Machine-learning estimates, not calculations

surrogate r2SCAN+rVV10 run on hexagonal Ru(101̄0) deposited on orthorhombic Ag₂BaSnSe₄(010) (remark: this method failed a lab check: work of separation) finished: work of separation = 2.26 J/m²
surrogate r2SCAN+rVV10 run on hexagonal ZrB₂(0001) deposited on tetragonal Y₂BiO₂(001) finished: work of separation = 3.8 J/m²
surrogate r2SCAN+rVV10 run on hexagonal ZnO(0001)A deposited on 6H SiC(0001)A finished: work of separation = 5.7 J/m²
surrogate r2SCAN+rVV10 run on Pnma LaGaO3(001) on R3c BiFeO3(11-20) finished: work of separation = 2.89 J/m²